| formula | symmetry | case | method | formation energy E_f [eV] |
|---|---|---|---|---|
| AgCu2O4 | I4_1/a | neutral vacant oxygen site, O-rich limit | ML-DFT-r2SCAN | 1.24 |
| AgAl2AsSe2 | I-4m2 | neutral vacant selenium site, Se-rich limit | ML-DFT-r2SCAN | 2.74 |